{"formula": "monoclinic Sr₂YWO₆", "sg": "C2/m", "xc": "ML-r2SCAN+U", "hole effective mass mh* [mₑ]": 5.7}
{"formula": "triclinic Y₁₂Si₅Se₂₈", "sg": "P1", "xc": "ML-r²SCAN", "hole effective mass mh* [mₑ]": 4.3}
{"formula": "monoclinic Ba₂SiO₂S₂", "sg": "P2₁/m", "xc": "ML-r²SCAN", "hole effective mass mh* [mₑ]": 1.53}
{"formula": "rhombohedral Mg₆TaV₂In₃O₁₈", "sg": "R3c", "xc": "ML-r²SCAN", "hole effective mass mh* [mₑ]": 5.3}
{"formula": "monoclinic SrCoO₂", "sg": "P2₁/m", "xc": "ML-r2SCAN+U", "hole effective mass mh* [mₑ]": 5.0}
{"formula": "FrCdScCl6", "sg": "P213", "xc": "ML-r2SCAN+rVV10", "hole effective mass mh* [mₑ]": 8.9}
{"formula": "monoclinic H₁₆C₉N₉O₃", "sg": "C2/m", "xc": "ML-r2SCAN+rVV10", "hole effective mass mh* [mₑ]": 7.2}
{"formula": "CaNpNiH2O4", "sg": "P63", "xc": "ML-r2SCAN+U", "hole effective mass mh* [mₑ]": 19.3}